Estimates for ideal, clean interfaces

tetragonal InGaAs2(100) [zincblende (110)]/rhombohedral Ba2NF(10-14) junction / surrogate r2SCAN+rVV10 / ideal work of separation: 0.9 J/m2
rhombohedral AgScO2(01-12)/rhombohedral MgAl2Se4(0001) junction / surrogate r2SCAN+rVV10 / ideal work of separation: 0.39 J/m2